Machine-learning estimates, not calculations

With surrogate r2SCAN+rVV10, we obtain for Cmcm HfSi2(001) on Fdd2 Sr3As4(010) (remark: this method failed a lab check: work of separation) a work of separation of 1.2 J/m^2. With surrogate r2SCAN+rVV10, we obtain for a P63/mmc Ru2B3(10-12)/Fm-3m RbF(100) junction (remark: this method failed a lab check: work of separation) a work of separation of 0.54 J/m^2. Calculations on a film of Ca(111) on B-terminated MoB2(0001) with surrogate r2SCAN+rVV10 (remark: this method has passed no lab check, and failed one on pairs that react) yield a work of separation of 3.25 J/m^2. Calculations on Fd-3m YNi2(110) on Pm-3n V3Sb(110) with surrogate r2SCAN+rVV10 yield a work of separation of 5.49 J/m^2.